zirconium silver sulfide Zr3AgS in #62, (111) surface | ML-DFT (r2SCAN) | work function 3.52 eV
Fe6Ir7Ga intermetallic in #164, neutral point defect V_Ir, in the iridium-rich limit | ML-DFT (r2SCAN) | formation energy 1.10 eV